# Machine-learning estimates for possibly hypothetical materials

crystal, theory, remark, estimated E_Tauc [eV]
amorphous Si₀.₆₁Ti₀.₃₉OxNy (N/(N+O) = 0.05), ML-r2SCAN with HSE06's shift, a learned potential made the glass; this method failed a lab check, 4.33
amorphous Mo89Ta11 oxide, ML-r2SCAN with HSE06's shift, a learned potential made the glass; this method failed a lab check, 3.91
amorphous Zr₀.₈₇Ta₀.₀₇Si₀.₀₆O₂.₀₃₅, ML-r2SCAN with HSE06's shift, a learned potential made the glass; this method failed a lab check, 5.03
amorphous Sb₁₁Si₃₈Te₅₁, ML-r2SCAN with HSE06's shift, a learned potential made the glass; this method failed a lab check, 1.02